Compound, Symmetry, Theory, Hole mass [m_e]
Rb₃MoO₄(OH)₂·3H₂O, "C2/c, no. 15", ML-r²SCAN, 35